ML estimates

According to ML-r2SCAN+rVV10, the (102) surface of MgAl2SiSb4 (space group I-42m) has an IP of 5.1 eV. At the ML-HSE06 on a learned potential's paths level, nitrogen diffusion via vacancies in monoclinic Si3O3N2 (space group Cc) (ion charge: 3, path: the easiest) shows a diffusion energy barrier of 2.1 eV. According to ML-r2SCAN+rVV10, tetragonal Au2RhBa8 (space group P42/m) has a bulk modulus of 14 GPa. At the ML-r2SCAN+rVV10 level, a-Te58S33Ge9 (remark: a learned potential made the glass) shows a formation energy of 0.0 eV atom⁻¹. At the ML-r²SCAN level, monoclinic BaSr2TlSi4BiO15 (space group P21/c) shows a hole effective mass mp* of 9 m0. At the ML-r2SCAN+rVV10 level, amorphous Fe56Zn28Zr16 oxide (remark: a learned potential made the glass) shows a formation energy of -2.3 eV atom⁻¹. According to ML-r2SCAN+rVV10, In (101) grown on MgB4 (100) (remark: this method failed a lab check) has a separation work of 1.1 J/m^2. According to ML-r2SCAN+rVV10, rhombohedral Cd2Mg2RbAs3 (space group R-3m) has a hole effective mass mp* of 0.5 m0. At the ML-r2SCAN with HSE06 band edges level, an aluminum interstitial in monoclinic Al2GaTe3 (space group C2/m) (in the growth that favours it most) (remark: further charges may be stable) shows a ΔHf (EF = E_VBM + Eg/2) of 2.0 eV. According to ML-r²SCAN, monoclinic Al3Ti12La (space group Cm) has a plasma frequency ωp of 1.4 eV. According to ML-HSE, triclinic Ta2TiO7 (space group P-1) (remark: without LO-TO splitting) has a highest Γ-point phonon frequency of 966 cm⁻¹. According to ML-r²SCAN, tetragonal Ca2BaICl5 (space group P4/nmm) has a high-frequency dielectric constant ε∞ of 3.1. At the ML-r²SCAN level, the tetragonal SnPd2BaAs(116) surface (space group I4/mmm) shows a surface energy per unit area of 0.8 J/m^2. At the ML-r2SCAN+rVV10 level, monolayer BiOI on PdTe2 shows an unrelaxed work of adhesion of 0.2 J/m^2. According to ML-r2SCAN with HSE06 band edges, a nitrogen dopant on an oxygen site in rhombohedral CuLaO2 (space group R-3m) (remark: further charges may be stable) has a (0/−1) thermodynamic transition level above the valence band edge of 1.7 eV. At the ML-r2SCAN with HSE06 band edges level, ScGa2 on SiGe(110) (remark: this method failed a lab check) shows an electron Schottky barrier of 0.5 eV. According to ML-r²SCAN, tetragonal Ag2Cu4Al7Ca4 (space group I4/mmm) has an estimated energy band gap of 0.0 eV. According to ML-r2SCAN with HSE06 band edges, a nitrogen dopant on an oxygen site in tetragonal bismuth(III) oxide (space group P-421c) (remark: further charges may be stable) has a (+1/0) thermodynamic transition level above the valence band edge of 0.9 eV. At the ML-r²SCAN level, hexagonal Zn4Al3Zr3LaAs6 (space group P-6) shows an elastic shear modulus of 48 GPa. According to ML-r²SCAN, the triclinic Na2Cs2GeO4(101) surface (space group P-1) (from the bulk band edges) has an IP of 3.3 eV. At the ML-r²SCAN level, amorphous Si69Sc15Y12Sr4 oxide (remark: a learned potential made the glass) shows a formation energy of -3.1 eV atom⁻¹. At the ML-r²SCAN level, tetragonal Zn2AgCa3 (space group P4/mmm) shows a plasma frequency ωp of 5.7 eV. At the ML-r2SCAN+rVV10 with HSE06 band edges level, a neodymium dopant on a magnesium site in monoclinic ordered MgSnAs1.5P0.5 (space group C2) (in the growth that favours it most) (remark: further charges may be stable) shows a ΔHf (EF = E_VBM + Eg/2) of 1.8 eV. According to ML-r2SCAN+U, SrCr2O4 (space group P31) (remark: without LO-TO splitting) has a highest Γ-point phonon frequency of 703 cm⁻¹.